- LuAsSe₃ (R3̄, no. 148): ML-r²SCAN+rVV10 electron band mass 0.5 mₑ
- Ba₄Cd₆AgAsP₆ (R3m, no. 160): ML-r²SCAN+rVV10 electron band mass 0.17 mₑ
- MgMn₃FeF₁₇ (P31m, no. 157): ML-r²SCAN+U electron band mass 11 mₑ
- SmTi₂Mn₂W₄O₂₁ (Pbam, no. 55): ML-r²SCAN+U electron band mass 5 mₑ
- Fr₂Cs₂H₂ClF (C2/c, no. 15): ML-r²SCAN+rVV10 electron band mass 0.5 mₑ
- GeN₂F₄ (P1̄, no. 2): ML-r²SCAN+rVV10 electron band mass 1.2 mₑ
- HfZrS6 (Pm): ML-DFT (r2SCAN) electron band mass 0.7 mₑ
- Sr₂SnS₄ (Ama2, no. 40): ML-r²SCAN+rVV10 electron band mass 0.6 mₑ
- Cs8Ga2Cu5BiTe11 (P-1): ML-r²SCAN+rVV10 electron band mass 1.4 mₑ
- C4H9NO3 (P212121): ML-r²SCAN+rVV10 electron band mass 6 mₑ
- Pr₂(C₂O₄)₃·6H₂O (P2₁/c, no. 14): ML-r²SCAN+rVV10 electron band mass 8 mₑ
- CdIn₂SeS₃ (P2₁, no. 4): ML-DFT (r2SCAN) electron band mass 0.20 mₑ
- Ru₃GeO₈ (P4̄3m, no. 215): ML-DFT (r2SCAN) electron band mass 2.0 mₑ
- SrMgIn₂O₅ (C2/m, no. 12): ML-DFT (r2SCAN) electron band mass 0.3 mₑ
- ZnBe3Se4 (R3m): ML-DFT (r2SCAN) electron band mass 0.4 mₑ
- PbHoCuSe3 (Pnma): ML-DFT (r2SCAN) electron band mass 0.7 mₑ